Values estimated by a neural network for real and hypothetical materials (not simulated directly):

TiFe9Ge2Ir16Rh4 (C2/c)
functional: ML-DFT-r2SCAN
plasma frequency: 2.5 eV

B dissolved in Al at 650 K
functional: ML-DFT-r2SCAN
free energy of segregation to grain boundaries: -0.8 eV

RhFe6CsSr8O24 (Pm-3m)
functional: ML-r²SCAN, quasi-harmonic to first order
mean linear thermal expansion at 300 K by r2SCAN: 16 10⁻⁶/K

Ce2HfTiAl2 (P4/mmm), neutral Ce vacancy, Ce-rich
functional: ML-DFT-r2SCAN
defect formation energy: 2.3 eV

AgCaLiSiTe4 (I-4), (1 0 0) facet
functional: ML-DFT-r2SCAN
ionization energy: 5.5 eV

sodium lutetium iridium oxide Na3Lu2IrO6 (C2/m)
functional: ML-DFT-r2SCAN
bulk modulus: 110 GPa

Cu (001) on top of spinel-structured MgAl2O4 (001)
functional: ML-r²SCAN+rVV10
remark: this method failed a lab check
work of separation: 0.8 J/m²

barium zinc arsenide BaZn2As2 (P-3m1), As self-interstitial
functional: ML-DFT-HSE06
remark: further charges may be stable
transition level above valence band (0/-1): 0.4 eV

film of cubic PtAl (100) on orthorhombic Cu2CdSiSe4 (010), coincidence cell 4
functional: ML-r²SCAN+rVV10 with HSE06 band edges
remark: this method failed a lab check
electron barrier: 0.5 eV

magnesium titanium oxide Mg2TiO4 (Fd-3m)
functional: ML-r²SCAN, quasi-harmonic to first order
mean linear thermal expansion at 300 K by r2SCAN: 7 10⁻⁶/K

1L-MoSe2/TiN (110)
functional: ML-r²SCAN+rVV10 with HSE06 band edges
remark: this method failed a lab check
electron barrier: 0.4 eV

Sr3CoSbAsO9 (P-1)
functional: ML-r²SCAN+U
hole mass: 4 m_e